Task: estimate the ML-r2SCAN+U result for the (130) surface of CaMn2O4 [C2221] (from the bulk band edges).
Answer: ionization energy 4.43 eV

Q: What does ML-DFT-HSE06 give for SnIn₂Rb₂GeO₇(011) surface [P2₁/m] (from the bulk band edges)?
A: The ionization energy is 4.86 eV.

Task: estimate the ML-DFT-HSE06 result for CrMn₃Ba₂O₈(001) surface [P2₁] (from the bulk band edges).
Answer: ionization energy 4.61 eV

Task: estimate the ML-DFT-HSE06 result for ordered In₀.₇₅Ga₁.₂₅O₃(100) surface [Ia-3d] (from the bulk band edges).
Answer: ionization energy 8.37 eV

Q: What does ML-DFT-HSE06 give for HgZn₈Mg₃O₁₂(010) surface [Pmn2₁] (from the bulk band edges)?
A: The ionization energy is 6.95 eV.

Task: estimate the ML-DFT-r2SCAN result for Pt₃Co₂O₈(11-20) surface [R-3m] (from the bulk band edges).
Answer: ionization energy 6.15 eV

Q: What does ML-DFT-HSE06 give for C₂H₁₀CdBr₄P₂(100) surface [P2₁/c] (from the bulk band edges)?
A: The ionization energy is 7.24 eV.

Task: estimate the ML-DFT-HSE06 result for the (100) surface of Al2SeS2 [I41md] (from the bulk band edges).
Answer: ionization energy 6.52 eV

Q: What does ML-DFT-r2SCAN give for the (101) surface of Ba3SiO5 [I4/mcm] (from the bulk band edges)?
A: The ionization energy is 4.29 eV.

Task: estimate the ML-r2SCAN+rVV10 result for ScHCl₂(10-13) surface [P6₃/mmc] (from the bulk band edges).
Answer: ionization energy 7.37 eV

Task: estimate the ML-DFT-HSE06 result for C₁₀H₁₆CoN₂O₄S₄(010) surface [P2₁/c] (from the bulk band edges).
Answer: ionization energy 5.81 eV

Task: estimate the ML-DFT-r2SCAN result for the (0001) surface of GaCeSbO6 [P-31c] (from the bulk band edges).
Answer: ionization energy 8.19 eV